Fe2TaAl (space group I4/mmm), (001) face; ML-r2SCAN; ionization potential: 4.3 eV
bixbyite-type diterbium trioxide, (111) face; ML-r²SCAN+rVV10 (remark: 4f levels left out); ionization potential: 5.6 eV
Mg15TaSi16O48 (space group Cm), (31-1) face; ML-r2SCAN; ionization potential: 3.1 eV
ZnFeAsS (space group Pca21), (010) face; ML-r2SCAN; ionization potential: 5.2 eV
BaAu2SiSe4 (space group C2221), (100) face; ML-r²SCAN+rVV10; ionization potential: 5.6 eV
Ca11Fe2O14 (space group P-3m1), (0001) face; ML-r²SCAN+U; ionization potential: 4.5 eV
In6WO12 (space group R-3), (0001) surface; ML-r2SCAN; ionization potential: 7.2 eV
RbSr2AtO6 (space group R-3), (02-21) face; ML-r2SCAN; ionization potential: 4.5 eV
NaMgZn2InS5 (space group P21/m), (001) face; ML-r²SCAN+rVV10; ionization potential: 4.2 eV
Ti6Hf7O26 (space group C2/c), (100) face; ML-r2SCAN; ionization potential: 7.5 eV
Rb3Al6In2P6N19 (space group C2/m), (401) face; ML-r2SCAN; ionization potential: 3.9 eV
Mg3N6Te2 (space group C2/m), (131) face; ML-r²SCAN+rVV10; ionization potential: 5.0 eV
CoVCl3 (space group R-3), (3-2-12) face; ML-r²SCAN+rVV10; ionization potential: 5.0 eV
Rb3Cu2F7 (space group I4/mmm), (001) surface; ML-r²SCAN+U; ionization potential: 4.3 eV
Ge2SrAs3 (space group C2/m), (20-1) face; ML-r²SCAN+rVV10; ionization potential: 3.9 eV
MgIn2SiAs4 (space group I-42m), (102) face; ML-r2SCAN; ionization potential: 5.3 eV
Y2ScIn9O18 (space group P21/c), (20-3) surface; ML-r2SCAN; ionization potential: 6.2 eV
Sc3SbS3 (space group I4132), (310) face; ML-r2SCAN; ionization potential: 4.7 eV
RbNaOs2O8 (space group C2), (12-1) face; ML-r2SCAN; ionization potential: 5.2 eV
K2FeF5 (space group Pnma), (001) face; ML-r²SCAN+U; ionization potential: 6.4 eV
Ba2GaSbO6 (space group I4/m), (121) face; ML-r2SCAN; ionization potential: 5.6 eV
Mg8Sc2Be14Te25 (space group Fdd2), (100) face; ML-r²SCAN+rVV10; ionization potential: 5.5 eV
Si5O4Cl4 (space group Pmc21), (010) face; ML-r2SCAN; ionization potential: 6.2 eV
nickel(II) molybdate (space group P2/c), (111) face; ML-r²SCAN+U; ionization potential: 7.3 eV
K2NaLi6Ta3O12 (space group P-1), (1-10) face; ML-r2SCAN; ionization potential: 4.7 eV
bismuth antimonate (space group C2/c), (100) face; ML-r²SCAN+rVV10; ionization potential: 5.7 eV
HfNF (space group P21/c), (001) face; ML-r2SCAN; ionization potential: 6.5 eV
Li2MgSnTe4 (space group I-42m), (101) face; ML-r²SCAN+rVV10; ionization potential: 5.5 eV
Ge4Se7F2 (space group Cm), (001) face; ML-r2SCAN; ionization potential: 6.9 eV
P2SnO4 (space group R-3m), (0001) face; ML-r2SCAN; ionization potential: 5.6 eV
NbCO3N (space group Ima2), (100) face; ML-r2SCAN; ionization potential: 7.6 eV
ZnSc2Se4 (space group P63mc), (11-20) surface; ML-r²SCAN+rVV10; ionization potential: 5.9 eV